an orthorhombic CdBeSe2(110) slab in Pmn21, No. 31 was studied in ML-DFT (r2SCAN), where its ionization potential equals 6.03 eV. Within ML-r2SCAN+rVV10, the (11-1) surface of MgC6O8N2·2H2O in C2/c is found to have an ionization potential of 6.91 eV. a monoclinic NaVO2(OH)2(010) slab in P21, No. 4 was studied in ML-r2SCAN+rVV10, where its ionization potential equals 7.05 eV. Within ML-r2SCAN+U, the (001) surface of In2GePt4O13 in P-1 is found to have an ionization potential of 6.45 eV. Within ML-DFT (r2SCAN), a hexagonal La2O2S(10-10) slab in P63/mmc, No. 194 is found to have an ionization potential of 5.29 eV. A (210) slab of orthorhombic MgCoO(BiO3) in Pnma, No. 62 was studied in ML-r2SCAN+U, where its ionization potential equals 5.30 eV. Within ML-DFT (r2SCAN), a triclinic BaMg(O2)2(110) slab in P-1, No. 2 is found to have an ionization potential of 4.07 eV. Within ML-DFT (r2SCAN), a rhombohedral Ho2W3O12(01-12) slab in R-3c, No. 167 (remark: 4f levels left out) is found to have an ionization potential of 8.30 eV. a monoclinic AlSi5B23(010) slab in Cm, No. 8 was studied in ML-r2SCAN+rVV10, where its ionization potential equals 4.77 eV. Within ML-r2SCAN+rVV10, a trigonal BiAl2Sb3(11-20) slab in P3m1, No. 156 is found to have an ionization potential of 4.82 eV. Within ML-r2SCAN+rVV10, the (101) surface of CsGaSi3P4 in P21/m is found to have an ionization potential of 3.85 eV. Within ML-DFT (r2SCAN), a monoclinic Ag2CdSiS4(010) slab in Pc, No. 7 is found to have an ionization potential of 6.05 eV. Within ML-DFT (r2SCAN), the (001) surface of ThZr2N4 in Pnma is found to have an ionization potential of 4.56 eV. Within ML-DFT (r2SCAN), a monoclinic SnB4O7(22-1) slab in Cc, No. 9 is found to have an ionization potential of 6.49 eV. a monoclinic HfSi11N16(10-1) slab in C2/m, No. 12 was studied in ML-DFT (r2SCAN), where its ionization potential equals 5.48 eV. a monoclinic TaAsO4(100) slab in C2/m, No. 12 was studied in ML-r2SCAN+rVV10, where its ionization potential equals 7.08 eV. Within ML-r2SCAN+rVV10, a tetragonal SiLa2Te4(100) slab in I-42d, No. 122 is found to have an ionization potential of 4.58 eV. a tetragonal ordered MgSe0.5S0.5(110) slab in I-42d, No. 122 was studied in ML-r2SCAN+rVV10, where its ionization potential equals 6.54 eV. Within ML-DFT (r2SCAN), a monoclinic Ba2Ge(BF4)2F6(11-1) slab in C2/m, No. 12 is found to have an ionization potential of 9.63 eV. a triclinic InGaSe2S(001) slab in P-1, No. 2 was studied in ML-r2SCAN+rVV10, where its ionization potential equals 6.39 eV. Within ML-DFT (r2SCAN), the (11-20) surface of ZnPtO3 in R3c is found to have an ionization potential of 6.39 eV. an orthorhombic Sr2GeO4(010) slab in Pna21, No. 33 was studied in ML-DFT (r2SCAN), where its ionization potential equals 4.61 eV. Within ML-DFT (r2SCAN), the (120) surface of RuSeO in Pca21 is found to have an ionization potential of 5.02 eV. Within ML-DFT (r2SCAN), a monoclinic Mn3In2F8(10-1) slab in C2/m, No. 12 is found to have an ionization potential of 5.13 eV.